Machine-learning estimates (not simulated directly)

We ran ML-r²SCAN with HSE06 band edges on the interface between PdGa₅ and Ge (001) (remark: this method failed a lab check) and found that its Ec − EF at the interface is 0.7 eV.